Surrogate-model predictions for real and hypothetical materials (not simulated directly)

Compound & Symmetry & Functional & Electronic dielectric constant \\
\hline
LaTaO4 & I41md & ML-r2SCAN & 4.6 \\